{"compound": "Bi3B8AsO18", "space_group": "P4/mmm", "method": "ML-HSE06", "predicted band gap [eV]": 4.36}
{"compound": "Na4ZrTiSb4S12", "space_group": "P-43m", "method": "ML-HSE06", "predicted band gap [eV]": 2.12}
{"compound": "Ge4Te3S", "space_group": "Pmn21", "method": "ML-HSE06", "predicted band gap [eV]": 0.83}
{"compound": "AgGaAl2Sb2Te2", "space_group": "P-4m2", "method": "ML-HSE06", "predicted band gap [eV]": 1.23}
{"compound": "ZnNaSi3N5", "space_group": "Cmc21", "method": "ML-GW (G₀W₀@r²SCAN)", "predicted band gap [eV]": 5.40}
{"compound": "Al2Be3GeSe4", "space_group": "C2", "method": "ML-HSE06", "predicted band gap [eV]": 2.29}
{"compound": "LaZnO2Cl", "space_group": "P21/c", "method": "ML-HSE06", "predicted band gap [eV]": 5.07}
{"compound": "Bi3Cu5In2Ti4", "space_group": "Imm2", "method": "ML-HSE06", "predicted band gap [eV]": 0.29}
{"compound": "Sn6GaInTe5", "space_group": "P2/m", "method": "ML-HSE06", "predicted band gap [eV]": 0.00}
{"compound": "HgSbTe3", "space_group": "R3m", "method": "ML-GW (G₀W₀@HSE06)", "predicted band gap [eV]": 0.19}
{"compound": "AgInSrSe3O3", "space_group": "Pnma", "method": "ML-DD-r²SCANH with spin-orbit coupling", "predicted band gap [eV]": 2.40}
{"compound": "Ag2CaGeS4", "space_group": "P-1", "method": "ML-G0W0 with spin-orbit coupling", "predicted band gap [eV]": 2.21}
{"compound": "CaAs2Se4", "space_group": "P4332", "method": "ML-HSE06", "predicted band gap [eV]": 2.04}
{"compound": "TiGaAcBaO6", "space_group": "P-4n2", "method": "ML-HSE06", "predicted band gap [eV]": 4.51}
{"compound": "GaGeAsSe", "space_group": "Pnma", "method": "ML-HSE06", "predicted band gap [eV]": 1.41}
{"compound": "C7H6Cl3NO", "space_group": "P212121", "method": "ML-HSE06", "predicted band gap [eV]": 4.84}
{"compound": "ZrMgO3", "space_group": "Pnma", "method": "ML-HSE06", "predicted band gap [eV]": 5.57}
{"compound": "NbS", "space_group": "P-6m2", "method": "ML-HSE06", "predicted band gap [eV]": 0.00}
{"compound": "In3GdO6", "space_group": "Pca21", "method": "ML-HSE06", "predicted band gap [eV]": 2.93}
{"compound": "Tl2Cd28GaCuS32", "space_group": "Pm", "method": "ML-DD-r²SCANH with spin-orbit coupling", "predicted band gap [eV]": 1.45}
{"compound": "MnSnTe2", "space_group": "Pmn21", "method": "ML-HSE06", "predicted band gap [eV]": 0.74}
{"compound": "MoHg2Mg8BiTe12", "space_group": "P1", "method": "ML-HSE06", "predicted band gap [eV]": 0.86}
{"compound": "PaOF3", "space_group": "C2/m", "method": "ML-HSE06", "predicted band gap [eV]": 5.49}
{"compound": "Be13ZnS15", "space_group": "Cm", "method": "ML-HSE06+D3", "predicted band gap [eV]": 2.11}